Crystal & Symmetry & System & Functional & Result \\
\hline
Mg$_{3}$Cd$_{3}$Ge$_{2}$Br$_{16}$ & No. 110 & (100) slab & ML-r²SCAN & IP 6.59 eV \\
Pr$_{2}$ZnSn$_{2}$Ge & No. 143 & - & ML-r²SCAN & shear elastic modulus 37.6 GPa \\